A fitted model's guesses for real and hypothetical materials (not calculations).

When triclinic Cs<sub>4</sub>Sr<sub>3</sub>F<sub>10</sub> [P1] is calculated with ML-r²SCAN (remark: without LO-TO splitting), the maximum zone-center phonon frequency (no LO-TO splitting) is 391 cm⁻¹.
When a neutral O monovacancy in monoclinic IrP<sub>3</sub>O<sub>9</sub> [Cc] (O-rich chemical potentials) is calculated with ML-r²SCAN, the ΔE<sub>f</sub> is 3.3 eV.
We ran ML-r²SCAN on monoclinic calcium diselenite [C2/c] and found that its effective mass of a hole (m*<sub>h</sub>) is 3.2 mₑ.
When Hf-Si-Y-La-O glass (cation ratio Hf:Si:Y:La = 42:32:21:5) is calculated with ML-r2SCAN+rVV10 (remark: a learned potential made the glass), the mass density (ρ) is 6.2 g cm⁻³.
We ran ML-r2SCAN+rVV10 on monoclinic Cs<sub>4</sub>Rb<sub>2</sub>NaCaCl<sub>9</sub> [P2<sub>1</sub>] and found that its electron effective mass m* is 0.4 mₑ.
When rhombohedral In<sub>2</sub>SbTe<sub>4</sub> [R-3m] is calculated with ML-GGA-PBEsol, the shear modulus is 10 GPa.
We ran an ML model of a dielectric-dependent hybrid + spin-orbit coupling on the junction between SrTiO<sub>3</sub> and Sr<sub>0.5</sub>Pb<sub>0.5</sub>Sn<sub>0.5</sub>Ge<sub>0.5</sub>O<sub>3</sub>, pseudomorphic on Y<sub>0.5</sub>Bi<sub>0.5</sub>ScO<sub>3</sub>(001) (remark: this method failed a lab check) and found that its E<sub>c</sub>(Sr<sub>0.5</sub>Pb<sub>0.5</sub>Sn<sub>0.5</sub>Ge<sub>0.5</sub>O<sub>3</sub>) - E<sub>c</sub>(SrTiO<sub>3</sub>) is -0.6 eV.
We ran an ML model of the study of adsorption in HSE06+D4 (starting from r2SCAN's structures) on a monoclinic Rb<sub>2</sub>CdO<sub>2</sub>(11-1) slab [C2/c] and found that its OH adsorption energy (HSE06+D4) is 0.7 eV.
When the interface between Co<sub>3</sub>Ru and a-ZrO<sub>2</sub> is calculated with ML-r²SCAN (remark: a learned potential made the glass; this method failed a lab check), the eWF is 4.4 eV.
We ran ML-r2SCAN+rVV10 on 1L WSi<sub>2</sub>N<sub>4</sub> on a Pd(111) electrode and found that its W<sub>ad</sub> (unrelaxed) is 0.6 J m-2.
We ran ML-r2SCAN+rVV10 on amorphous La59Ti26W10Mg5 oxide (remark: a learned potential made the glass) and found that its Young's modulus of elasticity is 85 GPa.
We ran ML-HSE on As on Se's site in BiRhSe [P213] (remark: further charges may be stable) and found that its (0/-) charge transition level above the VBM is 0.0 eV.
We ran ML-r²SCAN on a LuRhO<sub>3</sub> perovskite(112) slab and found that its IP is 5.2 eV.
When a monoclinic Y<sub>5</sub>Ni<sub>2</sub>(100) slab [C2/c] is calculated with ML-r²SCAN, the work function Φ is 2.8 eV.
We ran an ML model of the study of a defect (r2SCAN, against HSE06's band edges, with one trapped carrier's self-interaction removed) on Zr incorporated on the Sc sublattice in orthorhombic scandium(III) sulfide [Fddd] (remark: further charges may be stable) and found that its formation energy of the defect with the Fermi level at mid-gap, under growth conditions that favour it is -0.7 eV.
When a monoclinic copper pyrovanadate(110) slab [C2/c] is calculated with ML-r2SCAN+U, the IP is 7.8 eV.
When the GaN/a-Fe<sub>0.8</sub>Sr<sub>0.2</sub>O<sub>1.4</sub> interface is calculated with ML-r2SCAN with hybrid band edges (remark: a learned potential made the glass; this method failed a lab check), the E<sub>c</sub>(Fe<sub>0.8</sub>Sr<sub>0.2</sub>O<sub>1.4</sub>) - E<sub>c</sub>(GaN) is 1.3 eV.
We ran ML-r²SCAN on hexagonal Y<sub>3</sub>Mg<sub>3</sub>PdAgGa [P-6] and found that its bulk elastic modulus is 66 GPa.
We ran an ML model of the study of a defect (r2SCAN, against HSE06's band edges) on a K monovacancy in hexagonal KCaSb [P6<sub>3</sub>/mmc] (remark: further charges may be stable) and found that its formation energy of the defect with the Fermi level at mid-gap, under growth conditions that favour it is 0.0 eV.
We ran ML-HSE on orthorhombic Ca<sub>4</sub>Y<sub>4</sub>Sb<sub>2</sub>O<sub>15</sub> [Immm] and found that its predicted band-gap energy is 4.5 eV.
We ran ML-r2SCAN+U on a neutral Nd monovacancy in orthorhombic Nd<sub>4</sub>Mg<sub>3</sub>O<sub>10</sub> [Cmce] (Nd-rich chemical potentials) and found that its ΔE<sub>f</sub> is 12.4 eV.
We ran ML-r²SCAN on triclinic Li<sub>2</sub>C<sub>2</sub>N<sub>8</sub>·2H<sub>2</sub>O [P-1] and found that its static dielectric constant ε<sub>0</sub> is 4.3.
When hexagonal yttrium indium oxide [P6<sub>3</sub>/mmc] is calculated with ML-HSE, the heat of formation is -2.7 eV per atom.
When a rhombohedral LaYBiAs(21-34) slab [R3m] is calculated with ML-r2SCAN+rVV10, the surface energy is 0.9 J m-2.